Estimated by a model fitted to DFT

| Formula | Symmetry | System | Theory | Remark | Result |
|---|---|---|---|---|---|
| 4H-SiC | - | extra, interstitial Fe atom beside substitutional Be on the Si sublattice | ML-predicted HSE06 | shallow levels aren't counted | E(+1/0) − E_VBM 0.53 eV |
| β-Si3N4 | P63/m | Ca_Si-Sc_Si complex | estimated HSE06 | shallow levels aren't counted | position of the +1/0 level above the VBM 0.28 eV |
| 2H-WS₂ | - | missing tungsten atom neighboring vanadium in an interstitial position | estimated HSE06 | shallow levels aren't counted | ε(+/0) − E_v 0.2 eV |
| polar orthorhombic HfO2 | - | nearest-neighbour configuration of W at a site normally held by Hf and an empty O lattice site | ML-HSE06 | shallow levels aren't counted | thermodynamic charge transition level (-4/-6) from the valence band 5.83 eV |
| ZB GaAs | - | complex of the C_Ga substitutional defect and an interstitial Cr atom at nearest-neighbour separation | ML-HSE06 | shallow levels aren't counted | transition level for +2/+1 relative to the VBM 0.35 eV |
| α-quartz SiO2 | P3221 | nearest-neighbor pair of a Ga_Si substitution and Ag substituting for Si | surrogate HSE06 | shallow levels aren't counted | transition level above valence band (-3/-4) 5.18 eV |
| HfZrO4 | Pc | Mg atom occupying a Hf site paired with substitutional P on the Hf sublattice, an ordered alloy | surrogate HSE06 | shallow levels aren't counted | ε(-3/-5) above the valence band maximum 5.24 eV |
| monoclinic ZrO2 | P21/c | complex of a Cl_O substitution and a Co atom at an interstitial site | ML-predicted HSE06 | shallow levels aren't counted | 0/-1 level, VBM-referenced 4.89 eV |
| wurtzite ZnO | - | C on O's site next to Te on O's site | surrogate HSE06 | shallow levels aren't counted | energy of the +1/0 transition above the valence band top 1.17 eV |
| alpha-quartz GeO2 | P3121 | Li atom at an interstitial site beside substitutional Mg on the Ge sublattice | ML-HSE06 | shallow levels aren't counted | transition level for +2/+1 relative to the VBM 0.24 eV |
| wurtzite AlN | - | tin atom occupying an aluminum site beside lithium on the aluminum site | surrogate HSE06 | shallow levels aren't counted | location of ε(+2/+1) above the valence band edge 0 eV |
| romarchite (SnO) | - | lanthanum atom occupying a tin site beside chlorine substituting for oxygen | surrogate HSE06 | shallow levels aren't counted | thermodynamic +2/0 level above the valence band 0.12 eV |